| Formula | Space group | Case | Theory | Remark | Ionisation energy [eV] |
|---|---|---|---|---|---|
| PtY2Se2S2 | P3, #143 | (10-11) surface plane | ML-DFT-r2SCAN | - | 5.29 |
| SnNa2SiS4 | Pmn2_1, #31 | (230) surface plane | ML-r2SCAN+rVV10 | - | 4.94 |
| Tl3ScS3 | P21/m | (101) surface | ML-r2SCAN+rVV10 | - | 4.60 |
| Zn4Sr2B3P3N12 | I-4, #82 | (100) surface plane | ML-DFT-r2SCAN | - | 4.59 |
| NaTmGe | Pnma | (101) surface | ML-DFT-r2SCAN | 4f levels left out | 2.91 |
| NbAg2LiSe4 | Ama2, #40 | (010) surface plane | ML-r2SCAN+rVV10 | - | 5.37 |
| Ba3Sc2P4O16 | P2_1/c, #14 | (11-1) surface plane | ML-DFT-r2SCAN | - | 6.11 |
| W2Bi2O9 | P2_1/c, #14 | (100) surface plane | ML-r2SCAN+U | - | 7.42 |
| TiAlGaO5 | C2/c, #15 | (001) surface plane | ML-DFT-r2SCAN | - | 7.30 |
| GePSe | Pnna | (001) surface | ML-r2SCAN+rVV10 | - | 6.03 |
| WVLuO6 | C2, #5 | (110) surface plane | ML-r2SCAN+U+rVV10 | - | 5.15 |
| GeSO4 | P2/c | (010) surface | ML-DFT-r2SCAN | - | 7.42 |
| AlMgGeAs3 | C222_1, #20 | (310) surface plane | ML-DFT-r2SCAN | - | 5.35 |
| Sr11Ca11Cl4O36 | P-1 | (100) surface | ML-DFT-r2SCAN | - | 4.62 |
| Mn2PoO6 | Pnma, #62 | (010) surface plane | ML-DFT-r2SCAN | - | 6.67 |
| Bi3Na3Ra6Se2S10 | P-3m1, #164 | (01-12) surface plane | ML-r2SCAN+rVV10 | - | 4.31 |
| Na3CsF4 | Cmc2_1, #36 | (010) surface plane | ML-r2SCAN+rVV10 | - | 6.10 |
| InAlSnO4 | P21/c | (001) surface | ML-r2SCAN+rVV10 | - | 5.47 |
| TaLi4BN4 | P1, #1 | (001) surface plane | ML-r2SCAN+rVV10 | - | 4.21 |
| Hf2Y2O7 | Fd-3m, #227 | (211) surface plane | ML-r2SCAN+rVV10 | - | 5.22 |
| Sc3NpY3Ca9Rb12S32 | C2, #5 | (101) surface plane | ML-DFT-r2SCAN | - | 4.20 |
| Zn2BaO3 | Immm, #71 | (101) surface plane | ML-DFT-r2SCAN | - | 3.15 |
| La4O5Se | P-3m1, #164 | (01-12) surface plane | ML-DFT-r2SCAN | - | 4.22 |
| NaIn3Te5 | C2/m | (201) surface | ML-DFT-r2SCAN | - | 5.21 |